RbKH$_2$Cl$_4$ in I422 was studied in ML-r2SCAN shifted to the HSE06 gap with spin–orbit coupling, where its index of refraction at 589 nm equals 1.61.